Estimates for ideal, clean interfaces

Fm-3m CdF2(110) on Fdd2 Sr3P4(100) / ML-predicted r2SCAN+rVV10 / ideal work of separation 1.44 J/m²
P6₃/mmc Be(101̄1)/P4₂/mnm IrO₂(110) junction / ML-predicted r2SCAN+rVV10 / ideal work of separation 3.63 J/m²
P4/nmm HfSiS(001)/F4̄3m InP(110) junction / ML-predicted r2SCAN+rVV10 (remark: this method failed a lab check: work of separation) / ideal work of separation 0.31 J/m²
I4/mcm CoSn₂(110)/Fm3̄m Yb(110) junction / ML-predicted r2SCAN+rVV10 / ideal work of separation 2.47 J/m²
C2/m CuAl(101̄)/Pm3̄m TmTl(110) junction / ML-predicted r2SCAN+rVV10 / ideal work of separation 2.25 J/m²
P3̄m1 Co₂AlSi₂(0001)/Cmcm YSi(111) junction / ML-predicted r2SCAN+rVV10 / ideal work of separation 2.6 J/m²
Si-terminated Mo₃Si(110)/Bi(0001) interface / ML-predicted r2SCAN+rVV10 (remark: this method has passed no lab check, and failed one on pairs that react) / ideal work of separation 1.01 J/m²
P3̄m1 PtSe₂(0001)/Pm3̄n V₃Si(100) junction / ML-predicted r2SCAN+rVV10 / ideal work of separation 2.45 J/m²
In(101) on WB(112) (α-MoB structure) / ML-predicted r2SCAN+rVV10 (remark: this method has passed no lab check, and failed one on pairs that react) / ideal work of separation 1.87 J/m²
diamond-type C(110)/La(111) interface / ML-predicted r2SCAN+rVV10 (remark: this method failed its lab check) / ideal work of separation 3.91 J/m²
P6/mmm VB₂(101̄1)/Fd3̄m ZnGa₂O₄(110) junction / ML-predicted r2SCAN+rVV10 (remark: this method failed a lab check: work of separation) / ideal work of separation 1.54 J/m²
P6₃/mmc Zr₂InN(0001)/P3₁21 GeO₂(101̄0) junction / ML-predicted r2SCAN+rVV10 (remark: this method failed a lab check: work of separation) / ideal work of separation 4.27 J/m²